Zr2Ir6Pd3Rh4(0001) (R-3m) / an ML model of the study of adsorption in HSE06 (starting from r2SCAN's structures) / Ead of F using HSE06: 0.71 eV
SnPdP2O7 (C2/c) / ML-r2SCAN / ΔEf: -1.89 eV atom⁻¹
Rb7Zn2InS7 (I-4) / ML-r2SCAN / average LTC at 300 K excluding isotope scattering, from r2SCAN Boltzmann transport calculations: 0.59 W/m-K
a-SiO2/a-HfO2 interface with Pb–Sc oxide interlayer (cation ratio 75:25) / ML-r2SCAN (remark: a learned potential made the glass; this method failed a lab check; the HfO2 is largely crystalline) / ΔVT: -0.759 V
Hf3Ga2 (P42/mnm) / ML-r2SCAN+rVV10 / estimated band gap: 0.00 eV
ZnSnSbAs (Cc), interstitial hydrogen (H_i), in the growth that favours it most / ML-r2SCAN+rVV10 with HSE06 band edges (remark: further charges may be stable) / formation energy ΔEf with the Fermi level at the center of the bandgap: 1.62 eV
amorphous Ti89Hf11 oxide / ML-r2SCAN+rVV10 (remark: a learned potential made the glass) / Young's modulus: 128 GPa
Gd5Si3/AlSb(110) Schottky contact / ML-r2SCAN / energy per unit interface area: -0.21 J m⁻²
Mg3ZrO5 (C2/m), oxygen interstitial (O_i) / ML-r2SCAN with HSE06 band edges (remark: further charges may be stable) / (−/0) thermodynamic transition level above the valence band edge: 2.48 eV
amorphous S60Mg40 oxide / ML-r2SCAN+rVV10 (remark: a learned potential made the glass) / material density: 2.88 g/cm3
Sc5Ga (C2/m), (100) surface / ML-PBEsol / specific surface energy: 1.25 J m⁻²
CsCu3Se3 (Pm-3n) / ML-r2SCAN / shear modulus G: 15.2 GPa
Ag6AuIn12 (R-3) / ML-r2SCAN / estimated band gap: 0.00 eV
ZrPb electrode on amorphous ZrO2 / ML-r2SCAN (remark: a learned potential made the glass; this method failed a lab check) / eWF: 3.74 eV
HfSnTe4 (Cmc21) / ML-rev-vdW-DF2 / estimated band gap: 0.15 eV
CuBeScSe3(010) (Cm), from the bulk band edges / ML-r2SCAN / IP: 4.92 eV